Surrogate-model predictions

With surrogate r2SCAN+rVV10, we obtain for Ni3B(010) deposited on AuZn(110) a work of separation of 3.8 J/m².

With surrogate r2SCAN+rVV10, we obtain for LuMg(110) deposited on Au(111) a work of separation of 3.5 J/m².

With surrogate r2SCAN+rVV10, we obtain for Nb3Au(110) deposited on TaN(10-10) (P-62m) a work of separation of 4.6 J/m².

With surrogate r2SCAN+rVV10, we obtain for LiPd(10-10) deposited on Fe2O3(0001) (remark: this method failed a lab check: work of separation) a work of separation of 2.2 J/m².